Neural-network predictions for known or invented materials

When amorphous Ta53Y27Si20 oxynitride with 40% N is calculated with ML-r²SCAN (remark: a learned potential made the glass), the estimated band gap E$_{g}$ including band-tail states is 2.71 eV.

When La4ZrP5 (I4/mmm) is calculated with ML-r²SCAN, the shear modulus G is 50 GPa.

When melt-quenched amorphous (Ti$_{0.66}$Si$_{0.34}$)O$_{2}$ is calculated with ML-r2SCAN+rVV10 (remark: a learned potential made the glass), the mass density is 3.20 g/cm³.

When the (0001) surface of Na4Ti5O12 (P-3) is calculated with ML-r²SCAN, the ionization potential is 5.33 eV.